Properties predicted by machine learning for materials that may not exist (not calculations):

Calculations on a neutral S vacancy in YAl3Pd2Au4S3 in P4/mmm (S-rich) with ML-DFT-r2SCAN yield a defect formation enthalpy ΔHf of 2.2 eV.
Calculations on Al on Hf's site in Hf7ZrO16 in P-1 with ML-DFT-HSE06 (remark: further charges may be stable) yield a (0/+1) CTL above the VBM of 0.6 eV.
With an ML model of a dielectric-dependent hybrid with spin–orbit coupling, we obtain for Y0.5Bi0.5Al0.5Lu0.5O3/AgTaO3 on GdScO3(001) (remark: this method failed a lab check) an Ev(first layer) - Ev(second layer) of 0.4 eV.
With ML-DFT-r2SCAN, we obtain for an orthorhombic Hf2TaP3(100) slab in Pnma, orthorhombic a workfunction of 4.2 eV.